Machine-learning estimates, not calculations

Pm-3m Ti3AlN(110) on P6222 NbGe2(10-10) | ML-estimated r2SCAN+rVV10 | work of separation 4.79 J/m2
Ag2ZnSnS4(110) with a NbAs2(20-1) overlayer | ML-estimated r2SCAN+rVV10 (remark: this method failed a lab check: work of separation) | work of separation 0.73 J/m2
Fm-3m CoSi2(111) on I4/mmm MoSi2(110) | ML-estimated r2SCAN+rVV10 | work of separation 3.02 J/m2
Au(111) with an As(0001) overlayer | ML-estimated r2SCAN+rVV10 | work of separation 1.1 J/m2
Fd-3m YIr2(111) on P-3m1 HfS2(0001) | ML-estimated r2SCAN+rVV10 (remark: this method failed a lab check: work of separation) | work of separation 1.86 J/m2
Mg2Si(110) with a HoTe(100) overlayer | ML-estimated r2SCAN+rVV10 (remark: this method failed a lab check: work of separation) | work of separation 1.18 J/m2
tetragonal HfO2(100) with a Sb2Te3(0001) overlayer | ML-estimated r2SCAN+rVV10 | work of separation 0.47 J/m2
Nd(0001) with a cubic TaN(100) overlayer | ML-estimated r2SCAN+rVV10 | work of separation 2.31 J/m2